At the ML-r2SCAN level, Li2TaVO6 in P4mm shows a largest longitudinal g of 160 mV m/N. According to ML-r2SCAN+rVV10 and r2SCAN, Ag2In2Te3S in C2 has a largest longitudinal g of 48 mV m/N. At the ML-r2SCAN+rVV10 and r2SCAN level, Ba3Ca3As4P2 in P-62m shows a largest longitudinal g of 18 mV m/N. At the ML-r2SCAN level, CaY2SnS6 in R3, rhombohedral shows a largest longitudinal g of 40 mV m/N. At the ML-PBEsol+U level, TiTaO4 in I41md, tetragonal shows a largest longitudinal g of 7 mV m/N. According to ML-r2SCAN+rVV10 and r2SCAN, In7AlAs8 in F-43m has a largest longitudinal g of 8 mV m/N. According to ML-r2SCAN, CeNiSb in F-43m, cubic has a largest longitudinal g of 22 mV m/N. According to ML-r2SCAN, Y2GeO4 in Ama2, orthorhombic has a largest longitudinal g of 99 mV m/N. At the ML-r2SCAN+U and HSE06 level, NaDyCaWO6 in P1, triclinic shows a largest longitudinal g of 25 mV m/N. At the ML-r2SCAN+rVV10 and r2SCAN level, MgZnSSe in R3m shows a largest longitudinal g of 50 mV m/N. At the ML-r2SCAN+U and HSE06 level, RbDyNiWO6 in P21 shows a largest longitudinal g of 31 mV m/N. At the ML-r2SCAN and HSE06 level, Sr3ReO7 in C2221, orthorhombic shows a largest longitudinal g of 4 mV m/N. According to ML-r2SCAN, Na4Zn2Sn2MoS11 in Fmm2, orthorhombic has a largest longitudinal g of 159 mV m/N. According to ML-r2SCAN+U and HSE06, Co3MnSe4 in P-43m, cubic has a largest longitudinal g of 64 mV m/N. According to ML-r2SCAN, wurtzite-stannite Cu2CdSnS4 has a largest longitudinal g of 45 mV m/N. At the ML-r2SCAN level, La2Be2SiO7 in P-421m, tetragonal shows a largest longitudinal g of 23 mV m/N. At the ML-r2SCAN+rVV10 and r2SCAN level, Ba3Sr3As4Si2 in P-62m, hexagonal shows a largest longitudinal g of 19 mV m/N. At the ML-r2SCAN level, ZrZnBi4As2O14 in P3, trigonal shows a largest longitudinal g of 57 mV m/N. At the ML-r2SCAN level, Ag3Sn2Si3P6 in I-43m, cubic shows a largest longitudinal g of 1 mV m/N. According to ML-r2SCAN+rVV10 and r2SCAN, Ba2InAsS5 in Cmc21, orthorhombic has a largest longitudinal g of 59 mV m/N. At the ML-r2SCAN level, Cu3CaHf4O12 in Pm shows a largest longitudinal g of 7 mV m/N. According to ML-r2SCAN, La3AuBeS7 in P63, hexagonal has a largest longitudinal g of 92 mV m/N. At the ML-r2SCAN level, RbCa2(LaO3)Cl2 in R32, rhombohedral shows a largest longitudinal g of 37 mV m/N. At the ML-r2SCAN+rVV10 and r2SCAN level, Zr3O2(SeO3) in Cmc21, orthorhombic shows a largest longitudinal g of 37 mV m/N.